Machine-learning estimates for possibly hypothetical materials.

Q: What does ML-r2SCAN give for OsYSr₂O₆ (P-3, #147)?
A: The ΔE_f is -2.74 eV per atom.

Task: estimate the ML-HSE06 result for NbFr₃TeS₃ (F-43m, #216).
Answer: estimated bandgap energy 2.85 eV

Task: estimate the ML-r2SCAN result for Pa3Ni3Sb4 (I-43d).
Answer: estimated bandgap energy 0.26 eV

Task: estimate the ML-r2SCAN result for a Lu/amorphous Al₂O₃ stack (remark: a learned potential made the glass; this method failed a lab check).
Answer: WF_eff 3.41 eV

Task: estimate the ML-r2SCAN+rVV10 result for a Pt(001)/Al-terminated Nb₂AlC(0001) stack (remark: this method failed a lab check).
Answer: work of separation 5.37 J m⁻²

Q: What does ML-HSE06+SOC give for a GaAs₀.₆₈₇₅P₀.₃₁₂₅/In₀.₅Ga₀.₅As₀.₃₇₅P₀.₆₂₅ heterostructure, coherently strained to (001)-oriented AlAs₀.₆₂₅P₀.₃₇₅ (remark: this method failed a lab check)?
A: The conduction-band edge of In₀.₅Ga₀.₅As₀.₃₇₅P₀.₆₂₅ above that of GaAs₀.₆₈₇₅P₀.₃₁₂₅ is -0.23 eV.

Task: estimate the ML-r2SCAN result for GdMn₂O₉I (Pbcm, #57).
Answer: CBM effective mass 4.1 m_e

Q: What does ML-r2SCAN give for the (14-50) surface of Y3Si4 (R-3)?
A: The ΔE_CO* (r2SCAN) is -1.31 eV.

Q: What does ML-r2SCAN+rVV10 with HSE06 band edges give for a Se monovacancy in SnSe₂ (tin diselenide) (P-3m1, #164) (defect formation energy minimized over growth conditions) (remark: further charges may be stable)?
A: The formation energy with the Fermi level at midgap is 0.98 eV.

Q: What does ML-r2SCAN give for a (10-2)-oriented IrSi₂Sn₄ surface (Pc, #7)?
A: The γ_surf is 0.79 J m⁻².

Task: estimate the ML-r2SCAN result for ScTa₂Cu₂C₅ (R3m, #160).
Answer: ΔE_f -0.20 eV per atom

Q: What does ML-r2SCAN give for TiN on top of 6H-SiC(000-1)?
A: The interface energy is 1.20 J m⁻².

Task: estimate the ML-r2SCAN and HSE06 result for HfLiNaF₆ (P-31c, #163).
Answer: high-frequency relative permittivity 1.97

Q: What does ML-HSE06 give for GdGa18Sb5Se36 (Pm)?
A: The estimated bandgap energy is 2.17 eV.

Q: What does ML-r2SCAN give for the (100) surface of La3BIr2N (Cmcm)?
A: The γ_surf is 0.90 J m⁻².

Task: estimate the ML-HSE06+SOC result for a Cd₀.₆₂₅Mg₀.₃₇₅Te/Cd₀.₄₃₇₅Mg₀.₅₆₂₅Te heterostructure, coherently strained to (001)-oriented CdTe (remark: this method failed a lab check).
Answer: valence-band edge of Cd₀.₆₂₅Mg₀.₃₇₅Te above that of Cd₀.₄₃₇₅Mg₀.₅₆₂₅Te 0.13 eV

Q: What does ML-r2SCAN+rVV10 give for a (021)-oriented ordered Ga₀.₂₅Al₀.₇₅N surface (Cm, #8) (from the bulk band edges)?
A: The VBM depth below vacuum is 6.20 eV.

Q: What does ML-r2SCAN give for TaC on top of CdS(10-10)?
A: The interface energy is 0.68 J m⁻².

Q: What does ML-r2SCAN give for Al₆GaCu₁₀ (P-31m, #162)?
A: The modulus of elasticity in shear is 56 GPa.

Task: estimate the ML-r2SCAN+rVV10 result for amorphous titanium lead oxide (Ti₀.₆₇Pb₀.₃₃O₁.₆₇) (remark: a learned potential made the glass).
Answer: volumetric mass density 5.74 g/cm3

Task: estimate the ML-r2SCAN result for a (0001)-oriented In₃Hf₅N₃ surface (R3m, #160).
Answer: γ_surf 0.78 J m⁻²

Q: What does ML-r2SCAN+U give for the (010) surface of SrZnNi(PO4)2 (P-1)?
A: The VBM depth below vacuum is 6.90 eV.

Q: What does ML-r2SCAN+rVV10 with HSE06 band edges give for an Os(0001)/HfSiO₄(101) stack?
A: The electron Schottky barrier is 3.99 eV.

Q: What does ML-r2SCAN give for a (110)-oriented Ge₃MoN₆ surface (Cmc2₁, #36)?
A: The VBM depth below vacuum is 6.26 eV.

Task: estimate the ML-r2SCAN+rVV10 result for amorphous Ta82S18 oxide (remark: a learned potential made the glass).
Answer: elastic modulus 80 GPa

Task: estimate the ML-HSE06 result for a (110)-oriented Pb₄AuK₃ surface (Pmmn, #59) (from the bulk band edges).
Answer: VBM depth below vacuum 2.59 eV

Task: estimate the ML-r2SCAN+rVV10 result for AlMgCs₂SeI₃Br₈ (Immm, #71).
Answer: modulus of elasticity in shear 6.9 GPa

Task: estimate the ML-r2SCAN+rVV10 result for CaTbO3·Tl2O (P31).
Answer: ΔE_f -2.37 eV per atom

Q: What does ML-r2SCAN give for HgMn₃N (Pm-3m, #221)?
A: The ΔE_f is -0.34 eV per atom.

Task: estimate the ML-r2SCAN result for a (111)-oriented CoTa₈Si₃ surface (Cmme, #67).
Answer: γ_surf 2.78 J m⁻²

Task: estimate the ML-r2SCAN result for a (010)-oriented PtY₆S₄ surface (Cmcm, #63).
Answer: vacuum work function 3.14 eV

Task: estimate the ML-r2SCAN result for ordered BaCrSn₁.₅Ge₂.₅ (I4mm, #107) (remark: without LO-TO splitting).
Answer: highest Γ-point phonon frequency 242 cm-1